These calculated values have been blurred a little, so none is exact

Within approximate HSE06, the nearest-neighbour configuration of a single P atom replacing Si and Sn on the Si sublattice in α-quartz SiO2 is found to have a thermodynamic charge transition level (+1/0) from the valence band of 4.78 eV.